| compound | theory | n-type Schottky barrier [eV] |
|---|---|---|
| Y (0001) on top of zircon-type HfSiO₄ (100) | ML-r2SCAN+rVV10 with HSE06 band edges | 1.89 |
| CuZn (110) on top of rock salt-type KCl (110) | ML-r2SCAN+rVV10 with HSE06 band edges | 2.99 |
| Ga (010) on top of M′-fergusonite-type YTaO₄ (010) | ML-r2SCAN+rVV10 with HSE06 band edges | 1.04 |
| Cu (111) on top of scheelite-type CaWO₄ (112) | ML-r2SCAN+rVV10 with HSE06 band edges | 1.39 |